Properties predicted by machine learning for real and hypothetical materials:

At the ML-PBEsol level, W4MnSi3 [C2/m, monoclinic] shows an estimated band gap Eg of 0.00 eV.
At the ML-r2SCAN level, the (010) surface of MgBe2Se3 [Cc] (from the bulk band edges) shows an ionisation energy of 6.09 eV.
According to ML-r2SCAN, TaPd2 on GaP(001) has an interfacial energy of 0.70 J/m2.
According to ML-r2SCAN+rVV10, the (11-20) surface of Zn2TeS [P3m1] has a specific surface energy of 0.37 J/m2.
At the ML-r2SCAN with HSE06's shift level, amorphous Sn0.54La0.34Hf0.12O1.83 (remark: a learned potential made the glass; this method failed a lab check) shows an estimated optical gap E_opt from Tauc extrapolation of 3.61 eV.
According to ML-RPBE, the Pr9Tm3Co44B16 (001) surface [I4/mmm, tetragonal] has a ΔE_ads(CH3) at the RPBE level of 0.27 eV.
According to ML-r2SCAN, quasi-harmonic to first order, Ca4SiO6 [C222, orthorhombic] has a r2SCAN-calculated average linear thermal expansivity at room temperature of 11.5 ppm/K.
According to ML-HSE06, a phosphorus substitutional on carbon (PC) in B4C [R-3m, rhombohedral] (remark: further charges may be stable) has a (0/+) thermodynamic transition level above the valence band edge of 1.55 eV.